Estimated by a model fitted to DFT

compound & theory & remark & work of separation [J m⁻²] \\
\hline
ScSi(010) [Cmcm] with a Sr(10-11) [P6₃/mmc] overlayer & surrogate r2SCAN+rVV10 & - & 1.2 \\
Al(111) in contact with CeO₂(111) & surrogate r2SCAN+rVV10 & this method failed a lab check: a work of adhesion's change between two substrates & 1.8 \\
Li(110) in contact with Si₂N₂O(010) & surrogate r2SCAN+rVV10 & this method failed its lab check & 2.5 \\
NbTe₂(10-1) [C2/m] with a CoPt(001) [P4/mmm] overlayer & surrogate r2SCAN+rVV10 & - & 1.8 \\
GeSb₂Te₄(0001) [R-3m] with an InGaO₃(0001) [P6₃/mmc] overlayer & surrogate r2SCAN+rVV10 & - & 0.3 \\
Na(110) on TiO2(001) (brookite structure) & surrogate r2SCAN+rVV10 & this method failed a lab check: a work of adhesion's change between two substrates & 1.2 \\
Si₃N₄(10-10) [P31c] with a Pd₄Se(110) [P-42₁c] overlayer & surrogate r2SCAN+rVV10 & this method failed a lab check: work of separation & 2.8 \\
BN(0001) [P6₃/mmc] with a V₃Si(111) [Pm-3n] overlayer & surrogate r2SCAN+rVV10 & this method failed a lab check: work of separation & 1 \\
Im-3m Cr(110) on I4/mmm ZrAl3(101) & surrogate r2SCAN+rVV10 & - & 3.3 \\
SrAs(10-10) [P-62m] with a Tl(0001) [P6₃/mmc] overlayer & surrogate r2SCAN+rVV10 & this method failed a lab check: work of separation & 0.9 \\
GeO₂(100) [P4₂/mnm] with a PtGe₂(010) [Pnnm] overlayer & surrogate r2SCAN+rVV10 & this method failed a lab check: work of separation & 0.7 \\
ThIr₅(0001) [P6/mmm] with an IrO₂(100) [P4₂/mnm] overlayer & surrogate r2SCAN+rVV10 & - & 3.9 \\
PtS(110) [P4₂/mmc] with a La₂GeI₂(0001) [R-3m] overlayer & surrogate r2SCAN+rVV10 & - & 0.3 \\
Rb₂Se(111) [Fm-3m] with a CaMgC₂O₆(10-11) [R-3] overlayer & surrogate r2SCAN+rVV10 & - & 0.5 \\
Bi₂In₄S₉(001) [P2₁/m] with a K₂PdCl₆(110) [Fm-3m] overlayer & surrogate r2SCAN+rVV10 & - & 0.3 \\
R-3c NdAlO3(11-20) on R-3m B6P(10-11) & surrogate r2SCAN+rVV10 & - & 2.3 \\